These calculated values have been blurred a little, so none is exact.

The short answer is that the approximate DFT-r2SCAN energy of the highest-lying transition state in which the impurity atom moves for diffusion of the Re(Ni)-Va(Ni) complex in fluorite-type NiSi2 (remark: The final single points moved r2SCAN's barrier by +0.30 eV, so it depends on the k-points, or on which electronic state a run finds; In r2SCAN the search met a form with two or more host atoms on other elements' sites, 2.6 eV under the path's top; The r2SCAN search in 96 sites also met a path whose top is at only about 2.8 eV) is 5.16 eV.
Approximate r²SCAN+rVV10 with HSE06 band edges Ec(film) - Ec(substrate) for Fddd BaAu2P4(001) on P42/nmc ZrO2(100): -2.3 eV.
Using approximate PBE0, we find that the transition level (3-/4-) above Ev for W on Hf's site next to a vacancy of O in HfZrO4 (Pc, an ordered alloy) (remark: some electrons of W_Hf–v_O(-3) may be the host's own; some electrons of W_Hf–v_O(-4) may be the host's own) is about 5.83 eV.
Note that the approximate DFT-HSE06 transition level (+/-) below Ec for interstitial H next to interstitial O in HfO2 (Pca21) is 4.8 eV.
If approximate DFT-HSE06 is used for the complex formed by an Al-for-Ga substitution and a Si-for-Ga substitution in GaN, the resulting pair binding energy (isolated defects minus complex) for neutral defects is about 0.0 eV.
For reference, the approximate DFT-r2SCAN lowest energy found relative to the nearest-neighbour configuration for defects 4.37 Å apart in charge state -2 for Ca on Al's site next to Mg on Al's site in wurtzite AlN (P63mc) is -0.1 eV.
Note on the complex formed by substitutional B and H in an interstitial position in Ge: pair binding energy (isolated defects minus complex) for neutral defects with approximate DFT-HSE06 is 0.89 eV.
Note on the complex formed by an Al-for-Si substitution and a La-for-Hf substitution in HfSiO4 (I41/amd, No. 141) (remark: Al_Si–La_Hf can rearrange into a lower defect): donor ionization energy (+/0) with approximate DFT-HSE06 is about 6.49 eV.
In approximate DFT-r2SCAN, the lowest energy found relative to the nearest-neighbour configuration for defects 2.52 Å apart in charge state +1 associated with the complex formed by substitutional As and substitutional Sn in diamond (C) (remark: As_C–Sn_C(+1) may not be converged) is -2.88 eV.
The approximate DFT-r2SCAN number for the metastable transition level (4+/3+) above Ev of the complex formed by a C-for-O substitution and a W-for-Hf substitution in m-HfO2 (remark: the host may rearrange around C_O–W_Hf(+4); C_O–W_Hf can rearrange into a lower defect) is about 1.60 eV.
Our approximate DFT-r2SCAN estimate of the vacancy formation energy for diffusion of the Au(Al)-Va(Al) complex in Al is 0.68 eV.
For reference, the approximate DFT-r2SCAN work of separation W_sep without relaxation for the crystalline Zr3W/amorphous ZrO2 interface (remark: a learned potential made the glass) is about 3.9 J/m2.
This section concerns P31c Si3N4(10-10) on P4/nmm LaCuOS(102), whose Ec(film) - Ec(substrate) in approximate r²SCAN+rVV10 with HSE06 band edges is about 1.41 eV.
We consider Mn migration by the interstitial mechanism in Cu2O (Pn-3m, cuprite, charge +1, unpaired electrons: 4) (remark: In r2SCAN a form with the displaced host atom further from the guest, or the host further rearranged, lies up to 0.3 eV below the lowest compact form), for which the approximate DFT-r2SCAN energy barrier for three-dimensional migration is about 0.75 eV.
Turning to diffusion of the Mo(Ta)-Va(Ta) complex in bcc Ta, the approximate DFT-r2SCAN diffusional activation energy amounts to 4.02 eV.
For reference, the approximate r²SCAN+rVV10 with HSE06 band edges Ec(top layer) - Ec(bottom layer) for monolayer WSi2N4 stacked on monolayer antimonene is 0.18 eV.
